{"compound": "amorphous Ta47Hf28Al25 oxide", "method": "ML-r2SCAN+rVV10", "remark": "a learned potential made the glass", "formation energy E_f [eV per atom]": -3.3}
{"compound": "glassy Se₀.₆₂Ta₀.₂₁Sb₀.₁₇", "method": "ML-r2SCAN+rVV10", "remark": "a learned potential made the glass", "formation energy E_f [eV per atom]": -0.6}
{"compound": "melt-quenched amorphous Zr₀.₄₂Cu₀.₃Si₀.₂₈", "method": "ML-DFT-r2SCAN", "remark": "a learned potential made the glass", "formation energy E_f [eV per atom]": -0.4}
{"compound": "melt-quenched amorphous Cu₀.₆₅Ni₀.₁₈Zr₀.₁₇", "method": "ML-DFT-r2SCAN", "remark": "a learned potential made the glass", "formation energy E_f [eV per atom]": -0.1}
{"compound": "glassy GaInSnOx (Ga:In:Sn = 71:15:14)", "method": "ML-r2SCAN+rVV10", "remark": "a learned potential made the glass", "formation energy E_f [eV per atom]": -1.9}
{"compound": "amorphous Ge65Nb25Ti10 oxynitride with 17% N", "method": "ML-r2SCAN+rVV10", "remark": "a learned potential made the glass", "formation energy E_f [eV per atom]": -1.9}
{"compound": "glassy Zr₀.₆₆La₀.₂₂Hf₀.₁₂O₁.₈₉", "method": "ML-r2SCAN+rVV10", "remark": "a learned potential made the glass", "formation energy E_f [eV per atom]": -3.7}
{"compound": "glassy titanium tungsten boron oxynitride (Ti₀.₈W₀.₁₁B₀.₀₉O₁.₇₇N₀.₁₉₇)", "method": "ML-r2SCAN+rVV10", "remark": "a learned potential made the glass", "formation energy E_f [eV per atom]": -2.9}
{"compound": "glassy Ge₀.₃₇Te₀.₃₆Si₀.₂₇", "method": "ML-r2SCAN+rVV10", "remark": "a learned potential made the glass", "formation energy E_f [eV per atom]": 0.1}
{"compound": "glassy ZrNbBiOx (Zr:Nb:Bi = 49:40:11)", "method": "ML-r2SCAN+rVV10", "remark": "a learned potential made the glass", "formation energy E_f [eV per atom]": -3.1}
{"compound": "glassy silicon aluminum oxynitride (Si₀.₅₄Al₀.₄₆O₁.₂₄₄N₀.₃₅₁)", "method": "ML-r2SCAN+rVV10", "remark": "a learned potential made the glass", "formation energy E_f [eV per atom]": -2.6}
{"compound": "glassy silicon lanthanum boron oxynitride (Si₀.₅₄La₀.₃₉B₀.₀₇O₀.₉₉₈N₀.₅₁₄)", "method": "ML-r2SCAN+rVV10", "remark": "a learned potential made the glass", "formation energy E_f [eV per atom]": -2.6}
{"compound": "glassy hafnium zirconium scandium oxynitride (Hf₀.₅₁Zr₀.₄₃Sc₀.₀₆O₀.₈₀₇N₀.₇₇₅)", "method": "ML-r2SCAN+rVV10", "remark": "a learned potential made the glass", "formation energy E_f [eV per atom]": -2.7}
{"compound": "melt-quenched amorphous Fe₀.₇₁Zr₀.₁₇W₀.₁₂", "method": "ML-DFT-r2SCAN", "remark": "a learned potential made the glass", "formation energy E_f [eV per atom]": 0.2}
{"compound": "glassy Se₀.₅₈In₀.₂₅Ga₀.₁₇", "method": "ML-r2SCAN+rVV10", "remark": "a learned potential made the glass", "formation energy E_f [eV per atom]": -0.6}
{"compound": "amorphous Al41Hf22Zr20La17 oxide", "method": "ML-r2SCAN+rVV10", "remark": "a learned potential made the glass", "formation energy E_f [eV per atom]": -3.6}
{"compound": "melt-quenched amorphous Ni–Ta–Ti (78 at.% Ni, 15 at.% Ta and 7 at.% Ti)", "method": "ML-DFT-r2SCAN", "remark": "a learned potential made the glass", "formation energy E_f [eV per atom]": -0.2}
{"compound": "glassy Ta₀.₈₁Hf₀.₁₂Ti₀.₀₇O₂.₄₁", "method": "ML-r2SCAN+rVV10", "remark": "a learned potential made the glass", "formation energy E_f [eV per atom]": -3.1}
{"compound": "amorphous Hf87N13 oxynitride with 49% N", "method": "ML-r2SCAN+rVV10", "remark": "a learned potential made the glass", "formation energy E_f [eV per atom]": -2.6}
{"compound": "glassy As₀.₅₆Hf₀.₁₈S₀.₁₄Ba₀.₁₂", "method": "ML-r2SCAN+rVV10", "remark": "a learned potential made the glass", "formation energy E_f [eV per atom]": -0.9}
{"compound": "glassy La₀.₇Si₀.₃O₁.₆₅", "method": "ML-r2SCAN+rVV10", "remark": "a learned potential made the glass", "formation energy E_f [eV per atom]": -3.6}
{"compound": "amorphous Zn66Hf18Si16 oxide", "method": "ML-r2SCAN+rVV10", "remark": "a learned potential made the glass", "formation energy E_f [eV per atom]": -2.3}
{"compound": "amorphous Mg51Se49 oxide", "method": "ML-r2SCAN+rVV10", "remark": "a learned potential made the glass", "formation energy E_f [eV per atom]": -2.0}
{"compound": "amorphous Ga64Al22Hf8In6 oxide", "method": "ML-r2SCAN+rVV10", "remark": "a learned potential made the glass", "formation energy E_f [eV per atom]": -2.4}